# Surrogate-model predictions for materials that may not exist (not calculations)

Task: estimate the ML-r2SCAN result for cubic Zr₃YO₃N₃ (I2₁3).
Answer: effective mass of electrons 0.88 m_0

Q: What does ML-r2SCAN+U+rVV10 give for monoclinic CdBaCl₄ (C2/m)?
A: The effective mass of electrons is 0.51 m_0.

Task: estimate the ML-r2SCAN result for orthorhombic InCdCsF₆ (Imma).
Answer: effective mass of electrons 0.54 m_0

Task: estimate the ML-r2SCAN+rVV10 result for monoclinic C₁₈H₁₄Cl₂N₂Hf (C2/c).
Answer: effective mass of electrons 6.9 m_0

Q: What does ML-r2SCAN+rVV10 give for Cs4MgSn2O6 (R3m)?
A: The effective mass of electrons is 1.25 m_0.

Q: What does ML-r2SCAN give for tetragonal Cd₆Ge₇Pt₂O₂₄ (P4₁2₁2)?
A: The effective mass of electrons is 0.34 m_0.

Q: What does ML-r2SCAN give for rhombohedral K₂SnO₆H₆ (R3̄)?
A: The effective mass of electrons is 0.47 m_0.

Task: estimate the ML-r2SCAN+U result for Cs4Cr3CoF16 (I4/mcm).
Answer: effective mass of electrons 25.6 m_0

Task: estimate the ML-r2SCAN+rVV10 result for monoclinic MgPaBr₆ (C2/m).
Answer: effective mass of electrons 8.7 m_0

Task: estimate the ML-r2SCAN+rVV10 result for monoclinic SnNaGeCl₅ (C2/c).
Answer: effective mass of electrons 0.97 m_0

Q: What does ML-r2SCAN give for monoclinic ThTl₂Ag₂S₄ (C2/m)?
A: The effective mass of electrons is 0.59 m_0.

Q: What does ML-r2SCAN+rVV10 give for triclinic PtH₂I₄ (P1̄)?
A: The effective mass of electrons is 0.68 m_0.

Task: estimate the ML-r2SCAN+rVV10 result for triclinic C₁₃H₁₅NO (P1̄).
Answer: effective mass of electrons 5.5 m_0

Task: estimate the ML-r2SCAN result for monoclinic Bi₂SeO₁₀Cr₂ (C2/c).
Answer: effective mass of electrons 4.8 m_0

Task: estimate the ML-r2SCAN+U result for monoclinic Mo₂MnRbO₈ (C2/m).
Answer: effective mass of electrons 16.2 m_0

Task: estimate the ML-r2SCAN+rVV10 result for hexagonal Hg₂MgCs₃Cl₉ (P6₃/m).
Answer: effective mass of electrons 0.49 m_0

Task: estimate the ML-r2SCAN+rVV10 result for orthorhombic TiAg₂K₂Se₄ (C222).
Answer: effective mass of electrons 1.16 m_0

Task: estimate the ML-r2SCAN result for orthorhombic MgYPO₂N₂ (Pnma).
Answer: effective mass of electrons 0.76 m_0

Task: estimate the ML-r2SCAN+rVV10 result for Mg3Ca3SnS8 (R-3m).
Answer: effective mass of electrons 0.40 m_0

Task: estimate the ML-r2SCAN result for La4LuBiV6O24 (Cmc21).
Answer: effective mass of electrons 5.3 m_0

Q: What does ML-HSE06 with spin-orbit coupling where it matters, over all directions give for Sn2MgTeO6 (C2)?
A: The effective mass of electrons is 0.83 m_0.

Task: estimate the ML-r2SCAN result for Ba2SeS5 (I4mm).
Answer: effective mass of electrons 0.64 m_0

Task: estimate the ML-r2SCAN+U+rVV10 result for monoclinic ThCoCl₆ (P2₁/c).
Answer: effective mass of electrons 38 m_0

Task: estimate the ML-r2SCAN+U result for InSn2(PO4)3 (R-3c).
Answer: effective mass of electrons 0.88 m_0